Neural-network predictions for possibly hypothetical materials (not first-principles results):

## Hg0.625Zn0.375S/AlAs on Ge(110)
ML-HSE06 + SOC results
remark: this method failed a lab check
CBM of AlAs relative to Hg0.625Zn0.375S: 1.2 eV

## Al0.1875Ga0.8125N/In0.0625Al0.3125Ga0.625N on AlN(0001)
ML-HSE06 + SOC results
remark: this method failed a lab check
CBM of In0.0625Al0.3125Ga0.625N relative to Al0.1875Ga0.8125N: -0.1 eV

## In0.1875Al0.0625Ga0.75As–Zn0.75Cd0.25S0.4375Se0.5625 heterointerface on GaAs(001)
ML-HSE06 + SOC results
remark: this method failed a lab check
CBM of Zn0.75Cd0.25S0.4375Se0.5625 relative to In0.1875Al0.0625Ga0.75As: 0.0 eV

## Si0.71875Ge0.25Sn0.03125–SiGe (50% Ge) heterointerface on Si0.5Ge0.5(110)
ML-HSE06 + SOC results
remark: this method failed a lab check
CBM of Si0.5Ge0.5 relative to Si0.71875Ge0.25Sn0.03125: 0.1 eV

## AlGaN (37.5% Al)–InAlN (18.75% In) heterointerface on In0.0625Ga0.9375N(0001)
ML-HSE06 + SOC results
remark: this method failed a lab check
CBM of In0.1875Al0.8125N relative to Al0.375Ga0.625N: -0.1 eV

## SiGe (65.625% Ge)–SiSn (6.25% Sn) heterointerface on Si(001)
ML-HSE06 + SOC results
remark: this method failed a lab check
CBM of Si0.9375Sn0.0625 relative to Si0.34375Ge0.65625: -0.3 eV

## InAsSb (18.75% Sb)–In0.8125Al0.1875As0.75Sb0.25 heterointerface on GaSb(001)
ML-HSE06 + SOC results
remark: this method failed a lab check
CBM of In0.8125Al0.1875As0.75Sb0.25 relative to InAs0.8125Sb0.1875: 0.3 eV

## InAlAs (31.25% In)–Ge heterointerface on InP(001)
ML-HSE06 + SOC results
remark: this method failed a lab check
CBM of Ge relative to In0.3125Al0.6875As: -0.6 eV